Surrogate-model predictions

ML-r2SCAN+rVV10 gives Amm2 BaTiO3(100) on F-43m InSb(100) a W<sub>sep</sub> of 0.68 J/m².
ML-r2SCAN+rVV10 gives P4132 Nb3Al2C(100) on I4/mcm Mo5Ge3(100) a W<sub>sep</sub> of 3.21 J/m².
ML-r2SCAN+rVV10 predicts that P-3m1 Co2AlSi2(0001) on Fm-3m Ag(111) has a W<sub>sep</sub> of 2.07 J/m².
ML-r2SCAN+rVV10 predicts that the Cu(111) (Fm-3m)/Nb<sub>3</sub>Au(111) (Pm-3n) interface has a W<sub>sep</sub> of 3.52 J/m².
ML-r2SCAN+rVV10 gives the Ca<sub>3</sub>BiN(100) (Pm-3m)/CaTe(100) (Fm-3m) interface a W<sub>sep</sub> of 0.73 J/m².
ML-r2SCAN+rVV10 predicts that the BaAg<sub>5</sub>(11-21) (P6/mmm)/ZrW<sub>2</sub>(110) (Fd-3m) interface has a W<sub>sep</sub> of 2.66 J/m².
ML-r2SCAN+rVV10 gives Pm-3m HoRh(110) on P-43m Cu3NbSe4(110) (remark: this method failed a lab check: work of separation) a W<sub>sep</sub> of 1.74 J/m².
ML-r2SCAN+rVV10 predicts that Mg(0001) deposited on SrF<sub>2</sub>(111) (remark: this method failed a lab check: a work of adhesion's change between two substrates) has a W<sub>sep</sub> of 0.31 J/m².
ML-r2SCAN+rVV10 predicts that the Cu<sub>3</sub>Al(100) (Pmmn)/Ti<sub>2</sub>GaN(0001) (P6<sub>3</sub>/mmc) interface has a W<sub>sep</sub> of 4.3 J/m².
ML-r2SCAN+rVV10 predicts that the AlGaN<sub>2</sub>(100) (Pmc2<sub>1</sub>) [wurtzite (11-20)]/Bi<sub>2</sub>SiO<sub>5</sub>(100) (Cmc2<sub>1</sub>) interface has a W<sub>sep</sub> of 3.38 J/m².
ML-r2SCAN+rVV10 gives NiAl(110) on CaTiO3(100) (orthorhombic perovskite structure) (remark: this method failed a lab check: a work of adhesion's change between two substrates) a W<sub>sep</sub> of 1.25 J/m².
ML-r2SCAN+rVV10 predicts that the Pd(110) (Fm-3m)/K<sub>2</sub>PtS<sub>2</sub>(001) (Immm) interface (remark: this method failed a lab check: work of separation) has a W<sub>sep</sub> of 0.72 J/m².